Machine-learning estimates, not calculations

GaAs [F-43m], Re migration by the interstitial mechanism, zinc-blende, charge 0; ML-predicted r²SCAN; migration barrier: 1.17 eV
TaLiO3 [R3c, #161], N_{i} migration, rhombohedral, singly positive; surrogate HSE; migration barrier: 1.33 eV
4H-SiC [P63mc, #186], Ti-Cu pair (Ti_{Si}–Cu_{i}); ML-estimated HSE (remark: shallow levels aren't counted); E(0/-) - E_VBM: 2.67 eV
alpha-Al2O3, C-Cu pair (C_{O}–Cu_{i}); ML-predicted HSE (remark: shallow levels aren't counted); E_CBM - E(5+/4+): 6.88 eV
bixbyite In2O3 [Ia-3], Ca on In's site next to Zr on In's site; ML-predicted HSE (remark: shallow levels aren't counted); E(+/0) - E_VBM: 0.32 eV
wurtzite GaN, Nb-Re pair (Nb_{Ga}–Re_{Ga}); surrogate HSE (remark: shallow levels aren't counted); E(+/0) - E_VBM: 2.56 eV
ordered Hf0.5Zr0.5O2 [Pc, #7], C-Na pair (C_{Hf}–Na_{Hf}), long-range-ordered alloy; ML-HSE (remark: shallow levels aren't counted); E(0/-) - E_VBM: 1.12 eV
wurtzite AlN, C replacing Al neighboring a vanadium interstitial; ML-predicted HSE; E_bind ((C_{Al}–vanadium_{i}) (q = -3) from C_{Al} (q = -3) + vanadium_{i} (q = 0), energy cost of separating the pair): 4.31 eV
β-Si3N4, Ag-C pair (Ag_{Si}–C_{Si}); estimated HSE; E_bind ((Ag_{Si}–C_{Si}) (q = -5) from Ag_{Si} (q = -3) + C_{Si} (q = -2), energy cost of separating the pair): -1.07 eV
Ga2O3 [C2/m, #12], Ni_{i} migration, β-phase, net charge 0; ML-predicted r²SCAN; migration barrier: 0.33 eV
HfO2 [P21/c, #14], W_{i} migration, monoclinic, net charge +6; surrogate r²SCAN; migration barrier: 2.4 eV
Cu [Fm-3m, #225], migration of the Cd_{Cu}–V_{Cu} pair, fcc; surrogate r²SCAN; migration barrier: 0.85 eV